Surrogate-model predictions

surrogate DFT-r2SCAN run on cadmium telluride, W hopping between interstitial positions, 4+ charge state finished: migration barrier = 1.24 eV
ML-estimated DFT-r2SCAN run on silicon carbide in F-43m, diffusion of Si-site Co via Si vacancies, 3C, 1+ charge state finished: migration barrier = 4.71 eV
surrogate DFT-r2SCAN run on YAG in Ia-3d, diffusion of O-site Te via O vacancies, garnet, 2+ charge state finished: migration barrier = 3.08 eV
ML-estimated DFT-r2SCAN run on tantalum carbide in Fm-3m, diffusion of C-site Cr via C vacancies, rock-salt finished: migration barrier = 4.33 eV
estimated DFT-r2SCAN run on boron nitride in F-43m, Pd hopping between interstitial positions, zinc-blende, neutral charge state finished: migration barrier = 1.07 eV
surrogate DFT-HSE06 run on zirconia in P2_1/c, Co hopping between interstitial positions, monoclinic, neutral charge state finished: migration barrier = 2.03 eV
ML-DFT-HSE06 run on beryllium oxide in P6_3mc, W hopping between interstitial positions, wurtzite, neutral charge state finished: migration barrier = 1.62 eV
ML-predicted DFT-HSE06 run on zinc telluride, diffusion of Zn-site Mg via Zn vacancies, 2- charge state finished: migration barrier = 1.25 eV
ML-DFT-r2SCAN run on boron arsenide in F-43m, Mo hopping between interstitial positions, zinc-blende, 2+ charge state finished: migration barrier = 2.26 eV
ML-estimated DFT-r2SCAN run on titanium carbide in Fm-3m, diffusion of C-site Br via C vacancies, rock-salt finished: migration barrier = 4.18 eV
ML-predicted DFT-r2SCAN run on indium phosphide, diffusion of P-site C via P vacancies, 2+ charge state finished: migration barrier = 2.14 eV
surrogate DFT-r2SCAN run on carbon in Fd-3m, diffusion of C-site Mn via C vacancies, diamond-cubic, 2- charge state finished: migration barrier = 6.77 eV